Approximate values from a learned model for materials that may not exist (not calculations).

crystal & symmetry & case & theory & remark & trap level E$_t$ − E$_v$ (+/0) [eV] \\
\hline
Be2 Se1 Te1 & I$\bar{4}$2d, #122 & V$_{\mathrm{Te}}$ & ML-HSE06 & further charges may be stable & 1.67 \\
Ba2 P3 Sb1 Sn2 & C2, #5 & In$_{\mathrm{Sn}}$ & ML-HSE06 & further charges may be stable & 0.12 \\
As4 Ba2 Sr1 & Fdd2, #43 & Sn$_{\mathrm{As}}$ & ML-HSE06 & further charges may be stable & 0.24 \\
Cd2 Mg1 S1 Se2 & Cmc2$_1$, #36 & In$_{\mathrm{Cd}}$ & ML-r2SCAN+rVV10 with HSE06 band edges & further charges may be stable & 2.42 \\